Machine-learning estimates, not calculations

Fd-3m LaNi2(110) on P63/mmc V2GaC(0001)
functional: ML-predicted r2SCAN+rVV10
work of separation W_sep: 3.83 J/m²

WC(10-11) (P-6m2)/AgAlS2(110) (I-42d)
functional: ML-predicted r2SCAN+rVV10
remark: this method failed a lab check: work of separation
work of separation W_sep: 2.09 J/m²

SrZrO3(001) (Pnma)/PbTiO3(100) (P4mm)
functional: ML-predicted r2SCAN+rVV10
work of separation W_sep: 2.02 J/m²

Zr5Te4(110) (I4/m)/K2S(110) (Fm-3m)
functional: ML-predicted r2SCAN+rVV10
remark: this method failed a lab check: work of separation
work of separation W_sep: 0.57 J/m²